These calculated values have been blurred a little, so none is exact

approximate HSE06 run on Hf0.5Zr0.5O2 in hafnia's polar orthorhombic form, with Hf and Zr in alternate (001) planes, O_i defect next to the Ta_Hf substitutional defect finished: ε(+1/-1) referenced to the valence band edge = 2.44 eV
approximate HSE06 run on zinc-blende GaP, Si on the Ga site paired with the Ga vacancy (remark: Si_Ga–v_Ga can rearrange into a lower defect) finished: charge transition level (0/-1) below the conduction band minimum = 1.64 eV
approximate HSE06 run on silicon, Sb on Si's site next to Te on Si's site finished: transition level above valence band (+1/0) = 1.53 eV
approximate HSE06 run on monoclinic HfO2, Ba_Hf-H_i pair (remark: the host may rearrange around Ba_Hf–H_i(+1); the host may rearrange around Ba_Hf(+1); a lower state of Ba_Hf(+1) may be missing) finished: binding energy at E_F = the host's own trapped hole's level = 0.02 eV
approximate HSE06 run on cubic Y2O3 in Ia-3, vacancy left by a missing Y atom directly beside N substituting for O finished: +4/+2 ionization level above the VBM = 0.97 eV
approximate r2SCAN run on wurtzite ZnO, interstitially diffusing Mg in the +2 charge state finished: migration barrier (within the (0 0 1) plane) = 0.94 eV
approximate HSE06 run on SiO2 in P3221, +1 state of the Pd interstitial, α-quartz, unpaired electrons: 1 finished: migration energy (along [0 0 1]) = 0.36 eV
approximate HSE06 run on bixbyite In2O3, one Ti atom in place of a host In atom in the first coordination shell of a single C atom replacing O finished: +2/+1 level, VBM-referenced = 2.48 eV
approximate HSE06 run on 3C-SiC, N_C + V_C complex, q = +1 finished: migration barrier (in all three dimensions) = 4.36 eV
approximate HSE06 run on 2H-MoS2 in P63/mmc, C_S substitutional defect with substitutional Cl on the S site as its nearest neighbour finished: distance of the +1/0 level below the conduction band = 1.33 eV
approximate HSE06 run on zircon, ZrSiO4, P_Si-H_i complex finished: complex binding energy for total charge -2 = -0.04 eV
approximate HSE06 run on wurtzite AlN in P63mc, Ca-on-Al substitution as a nearest neighbour of substitutional Ca on the Al site finished: -1/-2 level, VBM-referenced = 1.5 eV
approximate HSE06 run on zinc-blende BAs, As_B-As_B pair finished: reaction energy gain for As_B(0) + As_B(0) → As_B–As_B(0) = 0.14 eV
approximate HSE06 run on theta-Al2O3, N in place of one O atom paired with a H_i interstitial finished: binding energy for N_O(-1) + H_i(+1) → N_O–H_i(0) = 2.13 eV
approximate r2SCAN run on Ru, Co on the Ru site paired with a Ru vacancy, hcp finished: energy barrier for diffusion (excluding formation) (in all three dimensions) = 1.92 eV
approximate HSE06 run on CuAu-I ordered InGaAs2, As vacancy in the first coordination shell of one Sn atom in place of a host In atom, an ordered alloy finished: binding energy, neutral complex from neutral partners = 0.13 eV
approximate HSE06 run on diamond, Ge_C substitutional defect with a single O atom replacing C as its nearest neighbour finished: binding energy for E_F pinned at the conduction band's bottom = 2.86 eV
approximate HSE06 run on zinc-blende ZnSe, Al occupying one Zn site as a nearest neighbour of a vacancy left by a missing Se atom (remark: the host may rearrange around Al_Zn–v_Se(0)) finished: binding energy of the neutral pair = 0.34 eV
approximate r2SCAN run on rutile SnO2, Mo atom at an interstitial site in the +3 charge state, unpaired electrons: 3 (remark: At the lowest form or the saddle a carrier is only weakly bound, and spreads over much of the supercell; If the spin changes on the way, to 1 unpaired electrons, the barrier in r2SCAN could be as low as 1.38 eV; If the spin changes on the way, to 1 unpaired electrons, the barrier in HSE06 could be as low as 1.51 eV) finished: migration enthalpy (along [1 0 0]) = 1.54 eV
approximate r2SCAN run on Sc2O3 in Ia-3, interstitially diffusing Ti in the +2 charge state, bixbyite, unpaired electrons: 2 finished: diffusion barrier (in all three dimensions) = 1.94 eV
approximate r2SCAN run on fcc Ag, Ta_Ag + V_Ag complex (remark: The lowest form has the vacancy as far from the guest as the definition allows, so they may repel, and be kept together only by the definition) finished: migration barrier (in all three dimensions) = 1.22 eV
approximate r2SCAN run on rhombohedral YOF, substitutional Ca on the Y sublattice diffusing with a Y vacancy in charge state -4 (remark: The guest and the vacancy have formal charges of one sign, so they may repel, and be kept together only by the definition) finished: rate-limiting migration barrier (within the (0 0 1) plane) = 3.22 eV
approximate HSE06 run on tetragonal SrTiO3, Al on Ti's site next to La on Sr's site (remark: sensitive to the host's soft mode; the perfect host can distort, which the reference lacks) finished: complex binding energy, Al_Ti(-1) + La_Sr(+1) → Al_Ti–La_Sr(0) = -0.05 eV
approximate HSE06 run on A-La2O3, vacancy of O next to a vacancy of O finished: binding energy of the pair in charge state 0 = -1.04 eV
approximate HSE06 run on Y3Al5O12 in Ia-3d, Ti migration by the interstitial mechanism, garnet, charge +4 (remark: In r2SCAN a form with the displaced host atom further from the guest, or the host further rearranged, lies up to 0.2 eV below the lowest compact form) finished: hopping barrier for long-range diffusion (in all three dimensions) = 1.85 eV
approximate HSE06 run on wurtzite GaN, Sn_Ga-N_i complex finished: thermodynamic +2/+1 level above the valence band = 1.12 eV
approximate HSE06 run on rhombohedral LaAlO3, vacant Al site directly beside Mg on the Al sublattice finished: binding energy with the Fermi level at the conduction band's bottom = -0.86 eV
approximate HSE06 run on zinc-blende SiGe, complex of Sn on the Ge site and a V_Si vacancy, an ordered alloy (remark: Sn_Ge(0) can rearrange into a lower defect) finished: charge-conserving binding energy for Sn_Ge(0) + v_Si(0) → Sn_Ge–v_Si(0) = 1.39 eV
approximate r2SCAN run on orthorhombic NiSi, interstitial B atom finished: migration enthalpy (along [1 0 0]) = 1.05 eV
approximate HSE06 run on monoclinic ZrO2, Nb on Zr's site next to a vacancy of Zr (remark: the host may rearrange around Nb_Zr–v_Zr(0)) finished: 0/-3 thermodynamic level (from VBM) = 2.27 eV
approximate r2SCAN run on CdTe in F-43m, Cu migration by the vacancy mechanism, zinc-blende, on Cd's site, paired with a vacancy of Cd, charge -2, unpaired electrons: 1 finished: rate-limiting migration barrier (in all three dimensions) = 1.18 eV
approximate r2SCAN run on fcc Pt, Ag substituting Pt and migrating via a Pt vacancy finished: rate-limiting migration barrier (in all three dimensions) = 1.19 eV